# Output of a DFT surrogate for possibly hypothetical materials

[ML-HSE06] Sr3Mg2Cu2As4 (P-3m1), H interstitial (H_{i}) (remark: further charges may be stable): transition level above valence band (0/-1) = 0.1 eV